| compound | symmetry | system | functional | surface energy [J/m²] |
|---|---|---|---|---|
| LaAgSi$_{2}$ (lanthanum silver silicide) | Cmcm | (150) slab | ML-r2SCAN | 1.0 |
| Ca$_{3}$Ag$_{4}$As$_{4}$ (calcium silver arsenide) | C2/m | (22-3) slab | ML-r2SCAN | 0.7 |
| GdCdI (gadolinium cadmium iodide) | P-3m1 | (0001) slab | ML-r2SCAN+rVV10 | 0.1 |
| Rb$_{18}$Tl$_{2}$TeSe$_{3}$O$_{9}$ | Pnma | (102) slab | ML-r2SCAN | 0.3 |
| Mg$_{6}$ZnGa intermetallic | I4/mmm | (301) slab | ML-r2SCAN | 0.7 |
| SrLa2SbN | P4/mmm | (103) surface | ML-r2SCAN+rVV10 | 0.8 |
| Ba$_{2}$YSb$_{2}$ (barium yttrium antimonide) | Ibam | (310) slab | ML-r2SCAN+rVV10 | 0.6 |
| AuSi$_{4}$H$_{2}$ | P-3m1 | (0001) slab | ML-r2SCAN+D4 | 0.1 |